Estimates, from a fitted model

Columns: ML-estimated thermal conductivity λ [W/(m K)]; ML-estimated Youngs modulus [gigapascals]
Ba1 Ge2 Se6 = 0.76 33.2
Fe1 Li1 O8 Ti3 = 3.18 192
SiH4 = 6.9 7.5
SSbY = 14.4 100
Si3S0.1484N3.5616O0.22 = 26.8 283
tetragonal InCu0.75Ag0.2Te1.9P0.1 [I-42d, tetragonal] = 1.46 48.4
Ba7Ag44As23 = 5.2 64
Na2 Sn1 Te3 = 0.61 19.8
As2 B1 = 37.8 155
Cs0.25Li0.75Ag5Te3 = 0.204 31.7
hexagonal Ge0.6W0.4S2 [P6_3/mmc, hexagonal] = 8.2 54
Mg1 Rh1 Tm1 = 23.1 80
Nb0.2Mo0.8B2 = 46.8 479
Ge0.8Sn0.2S = 0.96 47.1
Nd0.01Ho0.99PO4 = 7.6 169
BeAl1.9Cr0.1O4 = 18.5 364